Estimates from a network trained on simulations for materials that may not exist (not simulated directly)

formula & space group & theory & remark & highest-frequency Γ mode without LO–TO splitting [cm⁻¹] \\
\hline
AgInSe2 & P3m1 & ML-r2SCAN+rVV10 & without LO-TO splitting & 214 \\
PbZn$_4$SiTeO$_{10}$ & No. 62 & ML-DFT-r2SCAN & without LO-TO splitting & 950 \\
Ba4YMn3O12 & R-3m & ML-r2SCAN+U & without LO-TO splitting & 753 \\
Ag$_2$MgGeS$_4$ & No. 84 & ML-DFT-r2SCAN & without LO-TO splitting & 419 \\
Tm3Y5O12 & P1 & ML-DFT-r2SCAN & without LO-TO splitting & 600 \\
PrPtIn$_5$ & No. 71 & ML-DFT-r2SCAN & without LO-TO splitting & 177 \\
SiIrO4 & Fdd2 & ML-DFT-HSE06 & without LO-TO splitting & 1019 \\
Se$_2$S & No. 1 & ML-r2SCAN+rVV10 & without LO-TO splitting & 365 \\
RuNF3 & C2/m & ML-DFT-r2SCAN & without LO-TO splitting & 2126 \\
Mg$_3$SbN & No. 107 & ML-DFT-r2SCAN & without LO-TO splitting & 495 \\
Sr3HoLaO6 & #167 & ML-DFT-r2SCAN & without LO-TO splitting & 558 \\
WC & P63/mmc & ML-DFT-r2SCAN & without LO-TO splitting & 709 \\
Ca$_4$ScTiV$_2$O$_{12}$ & No. 2 & ML-r2SCAN+U & without LO-TO splitting & 809 \\
KPdO(NO$_3$)$_3$ & No. 4 & ML-r2SCAN+rVV10 & without LO-TO splitting & 1658 \\
Ba$_8$Mo$_4$Se$_{15}$S$_5$ & No. 107 & ML-r2SCAN+rVV10 & without LO-TO splitting & 492 \\
KNaHf$_3$OF$_{12}$ & No. 166 & ML-DFT-r2SCAN & without LO-TO splitting & 693 \\